These calculated values have been blurred a little, so none is exact.

Our approximate r2SCAN+rVV10 with HSE06 band edges estimate of the conduction-band edge of ZnGeN2 above that of HfO2 for Pna21 ZnGeN2(010) on P42/nmc HfO2(100) is -1.1 eV.
Property: E_b (Fermi energy at mid-gap, isolated defects minus complex); system: Cl on O's site next to Nb on Zr's site in monoclinic ZrO2 (P21/c); approximate HSE06 hybrid DFT value: 0.09 eV.
With the approximate r2SCAN+rVV10 functional, the work of separation W_sep for Ir(111) [Fm-3m] deposited on Se(10-10) [P3_121] (remark: this method failed a lab check: work of separation) works out to 2.40 J m⁻².
Result for diffusion of the Ga_Al-V_Al complex in Al2O3 (alumina) (C2/m, θ-phase, q=-3), approximate r2SCAN meta-GGA level, migration energy barrier along the [0 1 0] direction: about 2.26 eV.
The value we adopt for the approximate r2SCAN meta-GGA monovacancy formation energy of diffusion of the Pd_W-V_W complex in W (tungsten) (Im-3m, bcc) is about 3.32 eV.
